Estimates, from a fitted model

Table. ML-estimated tensile modulus [GPa].
NbN0.7712O0.1928, 360
Ag3 Mn3 O16 Sr1 Y2, 70
Ti3GeSi0.2C1.8, 310
Cr3 N1 Sb1, 190
Mn0.6Zn0.1667Ag0.4Sn0.1667C0.3333, 120
AgTl0.44Sb0.56Se2, 32
C1 Pt2 Sn1, 150